formula	space group	case	method	remark	result
Ga₄CaS₇	Pmn2₁	Br at the S position (Br_{S}), at the defect's most favorable μ limit	ML-r2SCAN with HSE06 band edges	further charges may be stable	formation energy with Fermi level in mid gap 0.63 eV
Os₂YSi₂	P6₃/mmc	-	ML-r²SCAN	-	bulk modulus 183 GPa
HfPt6Ag	R3m	-	ML-r²SCAN	-	plasma frequency 4.70 eV
NbCuS₃	Pnma	N at the S position (N_{S}), at the defect's most favorable μ limit	ML-r2SCAN with HSE06 band edges	further charges may be stable	formation energy with Fermi level in mid gap 2.24 eV
TiCdO₃	R3̄	carriers: electrons	ML-HSE06 with spin-orbit coupling where it matters, over all directions	-	electron effective mass 2.22 m_e
Cr₃Nb₃N	Fd3̄m	(111) surface plane	ML-r²SCAN	-	work function 4.04 eV
bilayer Ca3Cu2O4Br2	-	-	ML-r2SCAN+rVV10	this method failed a lab check	work of separation 0.301 J/m²
Ga₆Y₆Te₆S₁₁	P3̄1m	-	ML-r2SCAN+rVV10	without LO-TO splitting	highest zone-center phonon 391 cm-1
Al₃GaTe₆	P1̄	Be at the Al position (Be_{Al})	an ML model of the study of a defect (r2SCAN+rVV10, against HSE06's band edges, with one trapped carrier's self-interaction removed)	further charges may be stable	defect's formation energy in mid-gap, under the growth that favours it 0.25 eV
Pb₅As₃O₁₂I	P6₃/m	-	ML-r²SCAN	-	estimated band gap 2.98 eV
SrSe₂O₅	Pbcn	-	ML-r²SCAN	without LO-TO splitting	highest zone-center phonon 903 cm-1
YCa₂Br	Fd3̄m	-	ML-r2SCAN+rVV10	-	formation energy -0.72 eV/atom
Pb₄SrSe₅	P31m	-	ML-r²SCAN	-	electronic permittivity by r2SCAN 11.8
CsZnScSe3	Cmcm	-	ML-HSE06 with spin-orbit coupling where it matters, over all directions	-	electron effective mass 0.85 m_e
I-42d SiO2(100) on P63/mmc CuAlO2(10-10)	-	-	ML-r2SCAN+rVV10 with HSE06 band edges	-	valence offset (film less substrate) -3.27 eV
SbGeTe₃	R3̄	N at the Te position (N_{Te})	ML-HSE	further charges may be stable	transition level above valence band (0/-1) 0.00 eV
VF₄	C2/m	(403̄) surface plane	ML-r2SCAN+U+rVV10	-	surface energy 0.23 J/m2
Tl₂BAlTe₄	I4̄2m	-	ML-r2SCAN+rVV10	-	electron effective mass 0.34 m_e
SrHfₓSn₁₋ₓO₃ (x = 0.5)/NaTaO₃ on LaGaO₃(001)	-	-	an ML model of a dielectric-dependent hybrid + spin-orbit coupling	this method failed a lab check	hole barrier from the first layer into the second -0.23 eV
Pd5Hg	C2/m	-	ML-DFT-LDA	-	shear modulus 52 GPa
CuInSiS4	I-4	Cr on In's site	ML-r2SCAN with HSE06 band edges	further charges may be stable	transition level above valence band (+1/0) 0.57 eV
VCuP₂S₆	P1	-	ML-r2SCAN and r2SCAN+rVV10	-	static dielectric constant 10.7
NiGe(210) with a Ta(110) overlayer	-	-	ML-r2SCAN+rVV10	this method failed a lab check	work of separation 3.66 J/m²
SnCdAsP	I2₁2₁2₁	Ga at the Sn position (Ga_{Sn})	ML-HSE	further charges may be stable	transition level above valence band (0/-1) 0.01 eV
amorphous S56Zr20Si16In8 oxide	-	-	ML-r2SCAN+rVV10	a learned potential made the glass	density 3.37 g/cm³
ThRh3C	Pm-3m	-	ML-r2SCAN+rVV10	without LO-TO splitting	highest zone-center phonon 329 cm-1
SnMg₂O₄	Pbam	Ba at the Mg position (Ba_{Mg})	ML-HSE	further charges may be stable	transition level above valence band (+1/0) 1.11 eV
Na₇I₈	Cm	-	ML-r2SCAN+D4	without LO-TO splitting	highest zone-center phonon 180 cm-1
InHf₃O	Pm3̄m	neutral vacancy on the Hf sublattice (V_{Hf}), Hf-rich	ML-r²SCAN	-	formation energy 0.09 eV
Mo	Im-3m	dilute As solute	ML-r²SCAN	-	heat of solution from its element 0.46 eV
VNiNaO₄	P4₁22	-	ML-r²SCAN	-	shear modulus 58 GPa
Cd₂HgTe₃	Cmc2₁	-	ML-r2SCAN+rVV10	-	mean linear thermal expansion at 300 K 4.5 ppm/K